Surrogate-model predictions

{"compound": "monoclinic Ga₂O₃", "system": "Cd substitutional on Ga next to a Sr substitutional on Ga", "method": "surrogate HSE06", "binding energy (positive if they attract) (Cd_Ga(0) + Sr_Ga(0) → Cd_Ga–Sr_Ga(0)) [eV]": 0.39}
{"compound": "alpha-quartz GeO2", "space_group": "P3121", "system": "S on O's site next to S on O's site", "method": "surrogate HSE06", "binding energy (positive if they attract) (S_O(0) + S_O(+1) → S_O–S_O(+1)) [eV]": 0.87}
{"compound": "4H-SiC", "system": "Ga substitutional on C next to a Pd substitutional on Si", "method": "ML-HSE06", "binding energy (positive if they attract) (between neutral defects) [eV]": 1.43}
{"compound": "BN", "space_group": "F-43m", "system": "Be on B's site next to F on N's site", "method": "surrogate HSE06", "binding energy (positive if they attract) (Be_B(-1) + F_N(0) → Be_B–F_N(-1)) [eV]": 0.98}
{"compound": "Si2N2O", "space_group": "Cmc21", "system": "vacancy of O next to interstitial Si", "method": "ML-HSE06", "binding energy (positive if they attract) (v_O(0) + Si_i(0) → v_O–Si_i(0)) [eV]": 2.68}
{"compound": "diamond (C)", "system": "C self-interstitial next to a Fe interstitial", "method": "ML-HSE06", "binding energy (positive if they attract) (Fermi level at mid-gap) [eV]": 3.43}
{"compound": "monoclinic HfO₂", "system": "B substitutional on Hf next to a Sc substitutional on Hf", "method": "ML-predicted HSE06", "binding energy (positive if they attract) (Fermi level at the conduction band's bottom) [eV]": -0.39}
{"compound": "beta-Si₃N₄", "space_group": "P6₃/m, no. 176", "system": "La substitutional on Si next to an Y substitutional on Si", "method": "surrogate HSE06", "binding energy (positive if they attract) (La_Si(+1) + Y_Si(+1) → La_Si–Y_Si(+2)) [eV]": 0.73}
{"compound": "α-quartz SiO₂", "system": "Si monovacancy next to a Cu interstitial", "method": "surrogate HSE06", "binding energy (positive if they attract) (v_Si(-3) + Cu_i(+1) → v_Si–Cu_i(-2)) [eV]": 5.61}
{"compound": "hexagonal La2O3", "space_group": "P-3m1", "system": "vacancy of O next to interstitial Na", "method": "surrogate HSE06", "binding energy (positive if they attract) (v_O(-2) + Na_i(0) → v_O–Na_i(-2)) [eV]": 0.77}
{"compound": "wurtzite GaN", "system": "P substitutional on N next to a Na interstitial", "method": "ML-predicted HSE06", "binding energy (positive if they attract) (Fermi level at the valence band's top) [eV]": 0.06}
{"compound": "2H-WS2", "space_group": "P63/mmc", "system": "As on W's site next to Se on S's site", "method": "ML-estimated HSE06", "binding energy (positive if they attract) (Fermi level at the valence band's top) [eV]": -0.07}
{"compound": "alpha-Al2O3", "space_group": "R-3c", "system": "F on O's site next to Na on Al's site", "method": "ML-estimated HSE06", "binding energy (positive if they attract) (Fermi level at the valence band's top) [eV]": 0.25}
{"compound": "wurtzite AlN", "space_group": "P6₃mc, no. 186", "system": "Ta substitutional on Al next to a Ti substitutional on Al", "method": "ML-predicted HSE06", "binding energy (positive if they attract) (Ta_Al(0) + Ti_Al(-1) → Ta_Al–Ti_Al(-1)) [eV]": 0.94}
{"compound": "diamond cubic Si", "system": "Cr interstitial next to a Cr interstitial", "method": "estimated HSE06", "binding energy (positive if they attract) (between neutral defects) [eV]": 0.98}
{"compound": "zinc-blende InP", "space_group": "F-43m", "system": "Sn on In's site next to Y on In's site", "method": "ML-HSE06", "binding energy (positive if they attract) (between neutral defects) [eV]": 0}
{"compound": "3C-GaP", "system": "Al substitutional on Ga next to a Be substitutional on Ga", "method": "ML-estimated HSE06", "binding energy (positive if they attract) (between neutral defects) [eV]": 0.01}
{"compound": "HfZrO4", "space_group": "Pc", "system": "P on Zr's site next to W on Hf's site, an ordered alloy", "method": "surrogate HSE06", "binding energy (positive if they attract) (P_Zr(+1) + W_Hf(0) → P_Zr–W_Hf(+1)) [eV]": 0.32}
{"compound": "ZrSiO4", "space_group": "I41/amd", "system": "Br on O's site next to Cd on Zr's site", "method": "ML-estimated HSE06", "binding energy (positive if they attract) (between neutral defects) [eV]": 6.27}
{"compound": "tetragonal rutile SnO₂", "system": "O on the Sn site next to a Si substitutional on Sn", "method": "estimated HSE06", "binding energy (positive if they attract) (Fermi level at mid-gap) [eV]": 0.77}
{"compound": "cubic Sc₂O₃", "space_group": "Ia3̄, no. 206", "system": "Be substitutional on Sc next to a Zr substitutional on Sc", "method": "ML-HSE06", "binding energy (positive if they attract) (Fermi level at mid-gap) [eV]": 0.48}
{"compound": "ZB GaAs", "system": "Fe interstitial next to a H interstitial", "method": "ML-predicted HSE06", "binding energy (positive if they attract) (Fe_i(0) + H_i(-1) → Fe_i–H_i(-1)) [eV]": 0.53}
{"compound": "zinc-blende ZnS", "space_group": "F-43m", "system": "Mg on Zn's site next to interstitial Co", "method": "estimated HSE06", "binding energy (positive if they attract) (Mg_Zn(0) + Co_i(-1) → Mg_Zn–Co_i(-1)) [eV]": 0.19}
{"compound": "monoclinic ZrO2", "space_group": "P21/c", "system": "In on Zr's site next to Ta on Zr's site", "method": "ML-predicted HSE06", "binding energy (positive if they attract) (In_Zr(-1) + Ta_Zr(0) → In_Zr–Ta_Zr(-1)) [eV]": 0.06}